Task: estimate the ML-HSE result for orthorhombic Cs₃Rb(SeO₄)Mo (Pmn2₁).
Answer: estimated bandgap energy 3.09 eV